Estimates, from a fitted model

For each compound: ML-estimated band gap E_g [eV]; ML-estimated Debye temperature Θ_D [K]; ML-estimated melting temperature [K]; ML-estimated average volume per atom [Å³]; ML-estimated Young's modulus [GPa]
Mn0.03Co0.97O is 2.90 500 1821 9.65 170
OSe is 3.07 190 496 18.76 28
Cs2SnBr5.11Cl0.89 is 3.13 120 807 35.1 14
Sr3Se3S8Br is 2.27 230 865 25.4 38
monoclinic Ba2Li3TlS5 (barium lithium thallium sulfide) (C2/m) is 2.25 240 1256 23.8 52
Mg3Ga2N4 (magnesium gallium nitride) is 3.31 620 1823 11.67 220
Nb2Tl4O11 is 2.45 310 1441 12.96 130
SrGeSe3 is 2.04 210 1094 27.6 43
Co(BiO3)2 is 0.97 340 1229 12.60 140
Hg0.28Zn0.72Te (mercury zinc telluride) is 1.21 190 1243 29.3 54
Ca2PrTaO6 (calcium praseodymium tantalum oxide) is 4.44 440 2483 13.64 180
Rb4Te2I13Br is 1.39 110 744 43.0 16
Ag6PSe5Br is 1.51 150 893 23.2 30
HgCl0.98I0.02 is 3.41 120 515 27.6 20
EuTe0.95Sb0.05 is 1.97 190 1884 35.6 57
InAl0.75Ga0.25O3 (P61) is 4.22 540 1955 11.13 220